Surrogate-model predictions

rhombohedral perovskite AlLaO$_3$, nearest-neighbor $\mathrm{Ca_{Al}}$–$\mathrm{Cl_{i}}$ pair by ML-estimated hybrid DFT (HSE06) -> complex binding energy (positive means attraction) for $\mathrm{Ca_{Al}}$[1+] + $\mathrm{Cl_{i}}$[2+] → ($\mathrm{Ca_{Al}}$–$\mathrm{Cl_{i}}$)[3+] 0.59 eV
hexagonal La2O3 (P-3m1), N on O's site next to Si on La's site by ML-hybrid DFT (HSE06) -> complex binding energy (positive means attraction) for $\mathrm{N_{O}}$[2+] + $\mathrm{Si_{La}}$[1+] → ($\mathrm{N_{O}}$–$\mathrm{Si_{La}}$)[3+] 0.9 eV
HfO$_2$ (Pca2$_1$), nearest-neighbor $\mathrm{P_{Hf}}$–$\mathrm{Sr_{Hf}}$ pair by ML-hybrid DFT (HSE06) -> complex binding energy (positive means attraction) for neutral defects 4.3 eV
wurtzite AlN (P63mc), Mn on Al's site next to Sc on Al's site by ML-estimated hybrid DFT (HSE06) -> complex binding energy (positive means attraction) for $\mathrm{Mn_{Al}}$[2+] + $\mathrm{Sc_{Al}}$[0] → ($\mathrm{Mn_{Al}}$–$\mathrm{Sc_{Al}}$)[2+] 0.04 eV
zinc-blende SiGe (F-43m), As on Si's site next to interstitial Mn, an ordered alloy by estimated hybrid DFT (HSE06) -> complex binding energy (positive means attraction) for $\mathrm{As_{Si}}$[1+] + $\mathrm{Mn_{i}}$[0] → ($\mathrm{As_{Si}}$–$\mathrm{Mn_{i}}$)[1+] 0.1 eV
cubic BAs (F-43m), Hf on B's site next to Nb on B's site by ML-estimated hybrid DFT (HSE06) -> complex binding energy (positive means attraction) for $\mathrm{Hf_{B}}$[1+] + $\mathrm{Nb_{B}}$[2+] → ($\mathrm{Hf_{B}}$–$\mathrm{Nb_{B}}$)[3+] -0.62 eV
diamond cubic Si, nearest-neighbor $\mathrm{Cl_{i}}$–$\mathrm{Ni_{i}}$ pair by surrogate hybrid DFT (HSE06) -> complex binding energy (positive means attraction) for $\mathrm{Cl_{i}}$[0] + $\mathrm{Ni_{i}}$[0] → ($\mathrm{Cl_{i}}$–$\mathrm{Ni_{i}}$)[0] 0.32 eV
4H-SiC, nearest-neighbor $\mathrm{B_{Si}}$–$\mathrm{Sn_{C}}$ pair by estimated hybrid DFT (HSE06) -> complex binding energy (positive means attraction) for E$_F$ at the VBM 2.64 eV
rutile SnO$_2$ (P4$_2$/mnm), nearest-neighbor $\mathrm{Ca_{Sn}}$–$\mathrm{In_{Sn}}$ pair by ML-hybrid DFT (HSE06) -> complex binding energy (positive means attraction) for $\mathrm{Ca_{Sn}}$[1+] + $\mathrm{In_{Sn}}$[0] → ($\mathrm{Ca_{Sn}}$–$\mathrm{In_{Sn}}$)[1+] 1.03 eV
ZnGaInO$_4$ (P2/m), nearest-neighbor $\mathrm{Se_{O}}$–$\mathrm{V_{In}}$ pair, ordered alloy structure by ML-predicted hybrid DFT (HSE06) -> complex binding energy (positive means attraction) for $\mathrm{Se_{O}}$[3+] + $\mathrm{V_{In}}$[0] → ($\mathrm{Se_{O}}$–$\mathrm{V_{In}}$)[3+] 5.72 eV
α-quartz SiO$_2$, nearest-neighbor $\mathrm{Cu_{Si}}$–$\mathrm{Cu_{i}}$ pair by ML-hybrid DFT (HSE06) -> complex binding energy (positive means attraction) for neutral defects 7.75 eV
monoclinic Ga$_2$O$_3$, nearest-neighbor $\mathrm{F_{O}}$–$\mathrm{Co_{i}}$ pair by ML-hybrid DFT (HSE06) -> complex binding energy (positive means attraction) for $\mathrm{F_{O}}$[1+] + $\mathrm{Co_{i}}$[1+] + 2 e⁻ → ($\mathrm{F_{O}}$–$\mathrm{Co_{i}}$)[0] -0.27 eV